Task: estimate the ML-HSE06 result for Li12Ti4SiO16 (I23).
Answer: heat of formation -2.61 eV/atom

Q: What does ML-r²SCAN give for the palladium ditelluride(310) surface (Cmce)?
A: The surface energy is 0.33 J m⁻².

Q: What does ML-r²SCAN give for selenium trioxide (R-3c)?
A: The average linear thermal expansivity at room temperature is 11.0 ×10⁻⁶ K⁻¹.

Task: estimate the ML-r²SCAN result for Cs8FrPb6BiO12 (R3) (temperature: 300).
Answer: directionally averaged lattice thermal conductivity κl at room temperature for a monoisotopic composition (Peierls–Boltzmann equation, r2SCAN) 0.53 W/m-K